* PbCrO4 (P21/c): ML-r²SCAN electronic part of the relative permittivity (ε$_{el}$) 5.02
* ZnSn3Ge4Se15 (C2): ML-HSE electronic part of the relative permittivity (ε$_{el}$) 6.79
* Sr$_{4}$SbCl$_{5}$ (Immm, orthorhombic): ML-HSEsol electronic part of the relative permittivity (ε$_{el}$) 3.63
* NpBr$_{3}$ (P6$_{3}$/m, hexagonal): ML-r2SCAN+rVV10 and HSE06 electronic part of the relative permittivity (ε$_{el}$) 4.28
* Ba$_{3}$Lu$_{2}$UWO$_{12}$ (Cmc2$_{1}$, orthorhombic): ML-HSE electronic part of the relative permittivity (ε$_{el}$) 3.95
* AgGaTe$_{2}$ (I$\bar{4}$2d, tetragonal): ML-r2SCANh electronic part of the relative permittivity (ε$_{el}$) 8.9
* Ag$_{2}$In$_{2}$Se$_{3}$S (C2, monoclinic): ML-r²SCAN electronic contribution to the dielectric constant from r2SCAN 7.81
* Mg2Si2As3P (C2): ML-r2SCANh electronic part of the relative permittivity (ε$_{el}$) 8.2
* CsGa$_{4}$O(OH)$_{3}$F$_{8}$ (Pm, monoclinic): ML-HSE electronic part of the relative permittivity (ε$_{el}$) 2.48
* Sr$_{3}$Ga$_{4}$O$_{9}$ (P$\bar{1}$, triclinic): ML-r²SCAN electronic part of the relative permittivity (ε$_{el}$) 3.11
* NaGdTiO$_{4}$ (P$\bar{4}$2$_{1}$m, tetragonal): ML-r²SCAN electronic part of the relative permittivity (ε$_{el}$) 4.22
* K$_{4}$Mg$_{3}$CdAs$_{4}$O$_{16}$ (P$\bar{1}$, triclinic): ML-r²SCAN electronic part of the relative permittivity (ε$_{el}$) 2.80